Estimated by a model fitted to DFT

formula & symmetry & system & method & result \\
\hline
SiC & F-43m & O_C–V_C complex with charge 0, 3C & ML-r2SCAN & migration barrier 4.02 eV \\
wurtzite GaN & P63mc & Ga atom at an interstitial site next to interstitial Li & estimated HSE06 & binding energy, neutral complex from neutral partners 0.39 eV \\